| formula | method | remark | work of separation [J/m²] |
|---|---|---|---|
| bilayer CuTe | ML-r²SCAN+rVV10 | this method failed a lab check | 0.34 |
| bilayer BiTe3 | ML-r²SCAN+rVV10 | this method failed a lab check | 0.37 |
| two-layer ZrTe$_3$ | ML-r²SCAN+rVV10 | this method failed a lab check | 0.38 |
| two-layer Mn(BrH)$_2$ | ML-r²SCAN+rVV10 | this method failed a lab check | 0.20 |
| two-layer SnBr$_4$O$_{12}$ | ML-r²SCAN+rVV10 | this method failed a lab check | 0.46 |
| two-layer MnAl$_2$Te$_4$ | ML-r²SCAN+rVV10 | this method failed a lab check | 0.24 |
| two-layer CuAs | ML-r²SCAN+rVV10 | this method failed a lab check | 0.44 |
| two-layer TiOCl | ML-r²SCAN+rVV10 | this method failed a lab check | 0.22 |
| two-layer PtIn$_2$S$_4$ | ML-r²SCAN+rVV10 | this method failed a lab check | 0.44 |
| two-layer CdBr$_2$ | ML-r²SCAN+rVV10 | this method failed a lab check | 0.18 |
| two-layer CoSb$_2$O$_3$Br$_2$ | ML-r²SCAN+rVV10 | this method failed a lab check | 0.25 |
| bilayer TaCdTe3 | ML-r²SCAN+rVV10 | this method failed a lab check | 0.34 |
| two-layer ZrOCl | ML-r²SCAN+rVV10 | this method failed a lab check | 0.23 |
| two-layer MoNI$_3$ | ML-r²SCAN+rVV10 | this method failed a lab check | 0.22 |
| two-layer FeI$_2$ | ML-r²SCAN+rVV10 | this method failed a lab check | 0.22 |
| two-layer ScHCl | ML-r²SCAN+rVV10 | this method failed a lab check | 0.23 |
| two-layer Ba(OH)$_2$(H$_2$O) | ML-r²SCAN+rVV10 | this method failed a lab check | 0.58 |
| bilayer ZrTe5 | ML-r²SCAN+rVV10 | this method failed a lab check | 0.27 |
| two-layer CaCl$_2$(H$_2$O)$_2$ | ML-r²SCAN+rVV10 | this method failed a lab check | 0.41 |
| bilayer YS3 | ML-r²SCAN+rVV10 | this method failed a lab check | 0.33 |
| two-layer Hf$_5$Bi$_2$S$_4$ | ML-r²SCAN+rVV10 | this method failed a lab check | 0.41 |
| two-layer W$_2$NiSe$_4$ | ML-r²SCAN+rVV10 | this method failed a lab check | 0.36 |
| two-layer MnAs$_2$Te$_4$ | ML-r²SCAN+rVV10 | this method failed a lab check | 0.33 |
| bilayer LiTa2S4 | ML-r²SCAN+rVV10 | this method failed a lab check | 0.39 |